Machine-learning estimates, not calculations

Crystal  Functional  Remark  Separation work [J/m2]
Zr (0001) on an ilmenite-structured ZnTiO3 (0001) substrate  surrogate r²SCAN+rVV10  this method failed a lab check: a work of adhesion's change between two substrates  2.5